Estimated by a model fitted to DFT

Formula & Theory & Remark & Result \\
\hline
NbIr(101) deposited on Bi$_2$Te$_2$Se(0001) & ML-r2SCAN+rVV10 & this method failed a lab check: work of separation & interface separation energy 1.4 J/m² \\
ZrSi$_2$(001) deposited on LaCuO$_3$(10$\bar{1}$4) & ML-r2SCAN+rVV10 & - & interface separation energy 3.4 J/m² \\
InNbO$_4$(010) deposited on FeAs$_2$(010) & ML-r2SCAN+rVV10 & - & interface separation energy 0.7 J/m² \\
PtSn$_2$(111) deposited on Ba$_2$PCl(01$\bar{1}$2) & ML-r2SCAN+rVV10 & this method failed a lab check: work of separation & interface separation energy 0.8 J/m² \\
P4/nmm LaCuOS(001) on I4/mcm AgAuF4(100) & ML-r2SCAN+rVV10 & - & interface separation energy 1 J/m² \\
YF$_3$(010) deposited on ScNiSb(110) & ML-r2SCAN+rVV10 & - & interface separation energy 0.7 J/m² \\
Hf$_5$Si$_3$(10$\bar{1}$1) deposited on NaInSe$_2$(10$\bar{1}$4) & ML-r2SCAN+rVV10 & this method failed a lab check: work of separation & interface separation energy 1.9 J/m² \\
Fm-3m HoAs(100) on P4/nmm BiOF(001) & ML-r2SCAN+rVV10 & this method failed a lab check: work of separation & interface separation energy 0.9 J/m² \\
F-43m BAs(110) on F-43m HoAuSn(110) & ML-r2SCAN+rVV10 & - & interface separation energy 1.8 J/m² \\
ScAl$_3$N$_4$(010) [wurtzite (11-20)] deposited on MnF$_2$(101) & ML-r2SCAN+rVV10 & - & interface separation energy 2.1 J/m² \\
Pm-3m YZn(100) on Pm-3n Mo3Ge(110) & ML-r2SCAN+rVV10 & - & interface separation energy 4.1 J/m² \\
Si$_2$N$_2$O(010) deposited on TlBiTe$_2$(10$\bar{1}$4) & ML-r2SCAN+rVV10 & - & interface separation energy 1.2 J/m² \\
NbIr$_3$(110) deposited on Zr$_2$Ni(101) & ML-r2SCAN+rVV10 & - & interface separation energy 5.4 J/m² \\
ZrRu(111) deposited on Th(110) & ML-r2SCAN+rVV10 & - & interface separation energy 4.1 J/m² \\
Cr$_3$C$_2$(001) deposited on MgSe(100) & ML-r2SCAN+rVV10 & this method failed a lab check: work of separation & interface separation energy 1.7 J/m² \\
Pd$_7$Se$_2$(001) deposited on ZrW$_2$(110) & ML-r2SCAN+rVV10 & - & interface separation energy 4.6 J/m² \\
I4/mmm VNi3(101) on Fm-3m Cu(110) & ML-r2SCAN+rVV10 & - & interface separation energy 4.4 J/m² \\
ZnAl$_2$S$_4$(100) deposited on Y$_2$Ge$_2$O$_7$(001) & ML-r2SCAN+rVV10 & - & interface separation energy 1.6 J/m² \\
R-3m Sr2NBr(10-14) on Immm RbO(011) & ML-r2SCAN+rVV10 & - & interface separation energy 0.3 J/m² \\
LiGa(110) deposited on Pd$_2$Si(11$\bar{2}$1) & ML-r2SCAN+rVV10 & - & interface separation energy 2.1 J/m² \\
F-43m YNiSb(110) on Pnma GdGaO3(100) & ML-r2SCAN+rVV10 & - & interface separation energy 1.5 J/m² \\
C2/c Cu6Sn5(001) on R-3m HgIn(01-12) & ML-r2SCAN+rVV10 & - & interface separation energy 1.5 J/m² \\
MoP$_2$(010) deposited on Ti$_6$O(10$\bar{1}$0) & ML-r2SCAN+rVV10 & - & interface separation energy 5 J/m² \\
TiAl$_3$(112) deposited on AlP(110) & ML-r2SCAN+rVV10 & this method failed a lab check: work of separation & interface separation energy 1.7 J/m² \\
HoRh(100) deposited on AlN(10$\bar{1}$0) & ML-r2SCAN+rVV10 & this method failed a lab check: work of separation & interface separation energy 2.6 J/m² \\
Pd$_{13}$Te$_3$(100) deposited on BaSnO$_3$(100) & ML-r2SCAN+rVV10 & this method failed a lab check: work of separation & interface separation energy 1.6 J/m² \\
VP(10$\bar{1}$0) deposited on AlGaN$_2$(010) [wurtzite (10-10)] & ML-r2SCAN+rVV10 & this method failed a lab check: work of separation & interface separation energy 1.3 J/m² \\
Cmcm CaAg(010) on P4/mbm Nb3Si2(111) & ML-r2SCAN+rVV10 & - & interface separation energy 2 J/m² \\
hexagonal MoTe$_2$(0001) deposited on AlGaN$_2$(010) [wurtzite (10-10)] & ML-r2SCAN+rVV10 & - & interface separation energy 0.5 J/m² \\
MoB$_2$(10$\bar{1}$4) covered by Sc(0001) & ML-r2SCAN+rVV10 & this method has passed no lab check, and failed one on pairs that react & work of interfacial separation per unit area 4.3 J/m² \\
Fe(110) deposited on trigonal SiO$_2$(10$\bar{1}$0) & ML-r2SCAN+rVV10 & this method failed a lab check: work of separation & interface separation energy 2.7 J/m² \\
AgScSe$_2$(10$\bar{1}$0) deposited on BaGeO$_3$(001) & ML-r2SCAN+rVV10 & - & interface separation energy 0.4 J/m² \\